Estimates, from a fitted model

The ML-estimated total thermal conductivity of RbAlSe2 takes the value 0.0104 W/(cm K).
Yes — the room-temperature ML-estimated thermal conductivity of CuCS<sub>3</sub> is 1.24 W/m·K.